Estimates, from a fitted model

Each compound, then its ML-estimated band gap energy [electron volts]
Sr5Gd8Mg4S21, 2.80
C0.95N0.05, 1.81
Ca2PtOsO6, 0.27
K1.25Cs0.75HgSe2 (Pbam), 2.51
Ga2Fe3Bi4Pb4S17, 0.84
RbLuAs2O7, 4.99
CaTi4Cd3O12 (Im-3), 3.09
AlP(TeO4)2, 4.66